Wherever a method is named below, the value is a machine-learned estimate of what it would give, not a calculation or measurement. Some random noise has been added.

The predicted interface segregation energy (lowest-energy interface site minus semiconductor bulk site) for interstitial Mn at an interface site in the ZrW2 (relaxed from COD 1540828)/Si(111) stack (remark: an idealized interface), using ML-r2SCAN, is -2.27 eV.
The ML-r2SCAN result for the segregation energy (final minus initial energy as the dopant leaves the semiconductor interior for the best interface site) of interstitial W sitting between the Ti3Rh5 film and the Si(110) surface (remark: an idealized interface) is about -2.8 eV.
Method: ML-r2SCAN; property: segregation energy (energy change on moving the dopant from inside the semiconductor to its most stable interface site); structure: the Mo8P5/Ge(001) heterointerface hosting S at an interstitial site (remark: an idealized interface); value: -2.8 eV.
The short answer is that the ML-r2SCAN interfacial segregation energy for an interface between Pt2Ge (Fe2P type) and Si(111) containing one Zn atom in an interstitial position (remark: an idealized interface) is -1.98 eV.
The ML-r2SCAN value of the minimum segregation energy (interface minus semiconductor interior, at the most favourable site) for the AuZn (relaxed from COD 1510322)/Si(110) interface with a substitutional Al atom (remark: an idealized interface) is -1.06 eV.
For the dopant segregation energy (positive if the dopant prefers the semiconductor interior to every interface site) for Co at an interstitial site in the interfacial region of ZrC/Si(110) (remark: an idealized interface), the ML-r2SCAN value is -2.2 eV.
The ML-r2SCAN functional places the segregation energy (dopant energy at the best interface site minus that inside the semiconductor) for In on the Ge sublattice at the Cr3Ge/Ge(111) interface (remark: an idealized interface) at about -0.8 eV.
ML-r2SCAN predicts the segregation energy (best interface site versus semiconductor bulk, negative values favour pile-up) for an interstitial Fe atom at the interface that Si(110) forms with CoSi (FeSi type) (remark: an idealized interface) to be about -3.07 eV.
Estimated segregation energy (negative when the best interface site is more stable than a site inside the semiconductor) for the ScGa2/Si(001) interface with the Ti interstitial (remark: an idealized interface) (ML-r2SCAN): about -1.2 eV.
Here the dopant segregation energy (positive if the dopant prefers the semiconductor interior to every interface site) for Bi on a host lattice site located at the Si(110)/ZrSi boundary (remark: an idealized interface) is given by ML-r2SCAN as -0.6 eV.
The short answer is that the ML-r2SCAN dopant segregation energy for an interface between Cr and Ge(001) containing the Ni interstitial (remark: an idealized interface) is -2.51 eV.
Using ML-r2SCAN, we find that the segregation energy (dopant energy at the best interface site minus that inside the semiconductor) for the Cr_i defect sitting between the MoAl5 film and the Si(111) surface (remark: an idealized interface) is -2.1 eV.
If you need the segregation energy (negative when the best interface site is more stable than a site inside the semiconductor) for the H_i defect at the interface that Ge(110) forms with TaSi2 (CrSi2 type) (remark: an idealized interface), ML-r2SCAN gives about -1.1 eV.
At the ML-r2SCAN level, the interfacial segregation energy for Er5Si3 on Ge(111) with one Co atom in an interstitial position at the interface (remark: an idealized interface) is -2.0 eV.
Next is Se at a site normally held by Si at the interface of SiGe(110) with an overlayer of Zr5Ge3 (remark: an idealized interface), where ML-r2SCAN puts the interface segregation energy at -3.1 eV.
Note on the amorphous Nb2O5/Si(001) interface with a single Ni interstitial (remark: an idealized interface; a learned potential made the glass): segregation energy (negative when the best interface site is more stable than a site inside the semiconductor) with ML-r2SCAN is -1.0 eV.
In this work, the segregation energy (minimum dopant energy over interface sites minus its energy within the semiconductor) for the PtAl2/Ge(001) heterointerface hosting C on a host lattice site (remark: an idealized interface) at the ML-r2SCAN level is -0.3 eV.
